Learned estimates of DFT results for real and hypothetical materials.

[ML-DFT (r2SCAN)] glassy Zr-Y-Si (17 at.% Y and 12 at.% Si, balance Zr) (remark: a learned potential made the glass): material density = 5.87 g/cm^3